| Crystal | Symmetry | Theory | Energy width ΔE of the hyperbolic window [eV] |
|---|---|---|---|
| La7S3N4 | P-62m | ML-r²SCAN | 0.00 |
| Nb2S5 | P21/m | ML-r²SCAN+rVV10 | 0.35 |
| Zn8Ga2Al | Immm | ML-r²SCAN | 0.00 |
| Co7Cu7Ag6 | C2/m | ML-r²SCAN | 0.00 |
| Sc6Cr2GaSn3C4 | P4mm | ML-r²SCAN | 0.02 |
| MgHf2Pd9 | P4/mmm | ML-r²SCAN | 0.00 |
| CaLa4S5 | I4/mmm | ML-r²SCAN+rVV10 | 0.00 |
| SrMgPt2Zn | I-4m2 | ML-r²SCAN | 0.00 |